Task: estimate the ML-DFT (r2SCAN) result for Ba9Te2PdO30 in P-1.
Answer: electronic permittivity 3.77

Q: What does ML-r2SCAN with HSE06 band edges give for the 6H-SiC (0001)–LaZn interface (remark: this method failed a lab check)?
A: The electron barrier is 0.98 eV.

Task: estimate the ML-hybrid DFT (HSE06) result for RbBiMo2O8(001) in P-1, No. 2 (from the bulk band edges).
Answer: ionization potential 6.88 eV

Q: What does ML-r2SCAN+rVV10 give for melt-quenched amorphous Ti0.55Nb0.25Ta0.2O2.23 (remark: a learned potential made the glass)?
A: The formation energy is -3.12 eV/atom.

Task: estimate the ML-DFT (r2SCAN) result for Mg2Cu2In in P4/mbm, No. 127.
Answer: bulk modulus 71 GPa

Q: What does ML-r2SCAN+rVV10 give for melt-quenched amorphous silicon strontium oxynitride (Si0.92Sr0.08O1.213N0.472) (remark: a learned potential made the glass)?
A: The density is 2.69 g/cm³.

Task: estimate the ML-r2SCAN+rVV10 with HSE06 band edges result for a TaSe2 contact to monolayer ZrSe3 (remark: this method failed a lab check).
Answer: electron barrier 0.90 eV

Task: estimate the ML-DFT (r2SCAN) result for LiOInGaTe3Se in P1, No. 1.
Answer: shear modulus 11.1 GPa

Task: estimate the ML-DFT (r2SCAN) result for MgSeO4(100) in Cmce, No. 64 (from the bulk band edges).
Answer: ionization potential 9.17 eV

Task: estimate the ML-DFT (r2SCAN) result for LuHfOsB2 in P4/mbm.
Answer: plasma frequency 3.92 eV

Q: What does ML-r2SCAN, without spin-orbit coupling, over all directions give for InGd3O6 in Pna21?
A: The electron effective mass is 0.52 m_e.

Task: estimate the ML-r2SCAN+rVV10 result for SiSnSb2Te2 in P-62m, No. 189.
Answer: estimated band gap 0.00 eV

Q: What does ML-DFT (r2SCAN) give for Zn3Sc2O6(001) in P2_1/m, No. 11 (from the bulk band edges)?
A: The ionization potential is 6.28 eV.

Q: What does ML-DFT (r2SCAN) give for K4EuP2S8 in Ibam, No. 72?
A: The electronic permittivity by r2SCAN is 3.91.

Q: What does ML-DFT (r2SCAN) give for an amorphous SiO2/HfO2 gate stack with 50% Ga–50% Tc oxide dipole layer (remark: a learned potential made the glass; this method failed a lab check; the HfO2 is largely crystalline)?
A: The threshold shift is -0.064 V.

Q: What does ML-r2SCAN+rVV10 with HSE06 band edges give for RuAl (110) on top of Sn-terminated SrSnO3 (010)?
A: The electron barrier is 0.66 eV.